# Estimates from a network trained on simulations for known or invented materials (not calculations)

Calculations on SnLaCuTe₂S [Cmcm] with ML-r2SCAN+rVV10 yield an electron mass (along c) of 0.89 m_e.
With ML-r2SCAN meta-GGA, we obtain for Pr₂O₂S [P6₃/mmc] an electron mass (along c) of 0.89 m_e.
Calculations on Ca₂ZnP₂ [Cmc2₁] with ML-r2SCAN meta-GGA yield an electron mass (along c) of 0.76 m_e.
With ML-r2SCAN meta-GGA, we obtain for Mg₂Zn₂CrN₄S [C2] an electron mass (along c) of 1.98 m_e.